Machine-learning estimates, not calculations

{"formula": "TaNi₂(001) (I4/mmm) on a HgIn(101̄4) (R3̄m) substrate", "xc": "ML-r²SCAN+rVV10", "interface separation energy [J/m2]": 2.94}
{"formula": "Ir(001)/FeB-structured ZrSi(210)", "xc": "ML-r²SCAN+rVV10", "remark": "this method has passed no lab check, and failed one on pairs that react", "work of interfacial separation per unit area [J/m2]": 5.15}
{"formula": "PtSb(101̄1) (P6₃/mmc) on a WSi₂(110) (I4/mmm) substrate", "xc": "ML-r²SCAN+rVV10", "interface separation energy [J/m2]": 2.78}
{"formula": "Al(001)/TaN(110) (rock salt type)", "xc": "ML-r²SCAN+rVV10", "remark": "this method has passed no lab check, and failed one on pairs that react", "work of interfacial separation per unit area [J/m2]": 3.18}
{"formula": "P63/mcm Zr5Ge3(10-10) on Pm-3m AuZn(110)", "xc": "ML-r²SCAN+rVV10", "interface separation energy [J/m2]": 3.5}
{"formula": "Co(100) (Fm3̄m) on a SiTe₂(101̄0) (P3̄m1) substrate", "xc": "ML-r²SCAN+rVV10", "interface separation energy [J/m2]": 2.63}
{"formula": "W(110) (Pm3̄n) on a Ti₅Si₃(101̄0) (P6₃/mcm) substrate", "xc": "ML-r²SCAN+rVV10", "interface separation energy [J/m2]": 5.49}
{"formula": "Pm-3m K3AuO(110) on F-43m InP(110)", "xc": "ML-r²SCAN+rVV10", "interface separation energy [J/m2]": 0.35}
{"formula": "P-3m1 Sc2C(0001) on Pnma SrIn2O4(100)", "xc": "ML-r²SCAN+rVV10", "remark": "this method failed a lab check: work of separation", "interface separation energy [J/m2]": 4.43}
{"formula": "Ba₂ZnO₃(001) (C2/c) on a ZnSe(110) (F4̄3m) substrate", "xc": "ML-r²SCAN+rVV10", "interface separation energy [J/m2]": 1.22}
{"formula": "Mg(101̄0) (P6₃/mmc) on a ZrSiO₄(110) (I4₁/amd) substrate", "xc": "ML-r²SCAN+rVV10", "remark": "this method failed a lab check: work of separation", "interface separation energy [J/m2]": 0.83}
{"formula": "PtGe₂(110) (Pnnm) on a RbSmS₂(101̄4) (R3̄m) substrate", "xc": "ML-r²SCAN+rVV10", "remark": "this method failed a lab check: work of separation", "interface separation energy [J/m2]": 0.75}
{"formula": "PdCu₃(111) (Pm3̄m) on a C(0001) (P6₃/mmc) substrate", "xc": "ML-r²SCAN+rVV10", "interface separation energy [J/m2]": 0.49}
{"formula": "Pnnm OsAs2(010) on I-42d AgAlSe2(103)", "xc": "ML-r²SCAN+rVV10", "interface separation energy [J/m2]": 1.03}
{"formula": "VNi₃(001) (I4/mmm) on a SrBi₂Ta₂O₉(100) (Cmc2₁) substrate", "xc": "ML-r²SCAN+rVV10", "remark": "this method failed a lab check: work of separation", "interface separation energy [J/m2]": 3.21}
{"formula": "Ti₂Se(100) (Pnnm) on a Nd₂O₂Se(0001) (P3̄m1) substrate", "xc": "ML-r²SCAN+rVV10", "remark": "this method failed a lab check: work of separation", "interface separation energy [J/m2]": 1.61}
{"formula": "GdGaO₃(001) (Pnma) on a SnNb₂O₆(100) (C2/c) substrate", "xc": "ML-r²SCAN+rVV10", "interface separation energy [J/m2]": 0.53}
{"formula": "Fm-3m MgSe(100) on P-1 HfZrO4(001) [baddeleyite (001)]", "xc": "ML-r²SCAN+rVV10", "interface separation energy [J/m2]": 0.82}
{"formula": "Ti₂GaC(0001) (P6₃/mmc) on a BaAl₂Te₄(100) (P4/nbm) substrate", "xc": "ML-r²SCAN+rVV10", "remark": "this method failed a lab check: work of separation", "interface separation energy [J/m2]": 2.19}
{"formula": "TaIr₃(111) (Pm3̄m) on a Pt(110) (Fm3̄m) substrate", "xc": "ML-r²SCAN+rVV10", "interface separation energy [J/m2]": 4.48}
{"formula": "MnPt(110) (P4/mmm) on a W₂B(101) (I4/mcm) substrate", "xc": "ML-r²SCAN+rVV10", "interface separation energy [J/m2]": 4.27}
{"formula": "Cu(111) (Fm3̄m) on a NbP(101) (I4₁md) substrate", "xc": "ML-r²SCAN+rVV10", "interface separation energy [J/m2]": 3}
{"formula": "CsS(101) (Immm) on a ZnTe(100) (F4̄3m) substrate", "xc": "ML-r²SCAN+rVV10", "interface separation energy [J/m2]": 0.45}
{"formula": "KI(100) (Fm3̄m) on a SiO₂(100) (P4₁2₁2) substrate", "xc": "ML-r²SCAN+rVV10", "interface separation energy [J/m2]": 1.08}
{"formula": "Pm-3m HfIr3(100) on I4/mmm SrO2(001)", "xc": "ML-r²SCAN+rVV10", "remark": "this method failed a lab check: work of separation", "interface separation energy [J/m2]": 4.65}
{"formula": "Tm(0001) (P6₃/mmc) on a Mg₂Ge(110) (Fm3̄m) substrate", "xc": "ML-r²SCAN+rVV10", "remark": "this method failed a lab check: work of separation", "interface separation energy [J/m2]": 2.06}
{"formula": "Pt₂Si₃(0001) (P6₃/mmc) on a BaNbO₃(100) (Pm3̄m) substrate", "xc": "ML-r²SCAN+rVV10", "interface separation energy [J/m2]": 1.59}
{"formula": "Fm-3m Pb(111) on P6/mmm YSi2(10-10)", "xc": "ML-r²SCAN+rVV10", "interface separation energy [J/m2]": 1.1}
{"formula": "TiAl₃(001) (I4/mmm) on a CaGe₂O₅(010) (P1̄) substrate", "xc": "ML-r²SCAN+rVV10", "remark": "this method failed a lab check: work of separation", "interface separation energy [J/m2]": 1.04}
{"formula": "P63/mmc Pm(0001) on Pm-3m TiRu(111)", "xc": "ML-r²SCAN+rVV10", "interface separation energy [J/m2]": 3.58}
{"formula": "R-3m PdCoO2(0001) on C2/c LaNbO4(110)", "xc": "ML-r²SCAN+rVV10", "remark": "this method failed a lab check: work of separation", "interface separation energy [J/m2]": 1.53}
{"formula": "Nb₅Se₄(100) (I4/m) on a ScPt₃(110) (Pm3̄m) substrate", "xc": "ML-r²SCAN+rVV10", "interface separation energy [J/m2]": 1.81}